Estimated by a model fitted to DFT

m-HfO2, F on O's site next to Mo on Hf's site by estimated HSE06 (remark: shallow levels aren't counted) → CBM-referenced depth of ε(+2/+1) 2.73 eV
4H-SiC (space group P63mc), In_C substitutional defect paired with an empty Si lattice site at nearest-neighbour distance by ML-predicted HSE06 (remark: shallow levels aren't counted) → depth of the -2/-3 level below the CBM 0.11 eV
α-quartz SiO2, Ge_Si-Be_i complex by ML-HSE06 (remark: shallow levels aren't counted) → +1/0 transition level relative to the CBM (downward) 3.1 eV
wurtzite AlN, Sr on the Al site beside P at a N site by estimated HSE06 (remark: shallow levels aren't counted) → transition level below conduction band (+5/+4) 5.32 eV
β-Si3N4 (space group P63/m), interstitial K next to interstitial N by estimated HSE06 (remark: shallow levels aren't counted) → transition level below conduction band (+2/+1) 5.21 eV